Crystal & Space group & Method & Bulk elastic modulus [GPa] \\
\hline
Pt2O2F3 & C2/c & ML-r2SCAN & 124 \\
CaZr$_{2}$CdO$_{6}$ & P6$_{3}$ & ML-r2SCAN+U & 142 \\
Ca7P7Pd24Pt & Fmmm & ML-r2SCAN & 128 \\
Mg$_{15}$TaSi$_{16}$O$_{48}$ & Cm & ML-r2SCAN & 197 \\
Mg$_{3}$Sc$_{20}$Cu$_{2}$Pd$_{15}$ & Im$\bar{3}$m & ML-r2SCAN & 101 \\
Na$_{2}$SrSiO$_{4}$ & Cmce & ML-r2SCAN & 79 \\
TiCo$_{2}$Ni & P4/mmm & ML-r2SCAN & 193 \\
scheelite-type NaNdW$_{2}$O$_{8}$ & I$\bar{4}$ & ML-r2SCAN & 80 \\
CuPd$_{2}$F$_{6}$ & C2/m & ML-r2SCAN & 47.8 \\
B2Ru3Pt3Au5 & P4/mmm & ML-r2SCAN & 208 \\
Rb$_{5}$Gd$_{2}$Sc$_{3}$O$_{10}$ & P2/c & ML-r2SCAN+rVV10 & 97 \\
MgAl$_{2}$Si$_{2}$O$_{8}$ & Cmce & ML-r2SCAN & 148 \\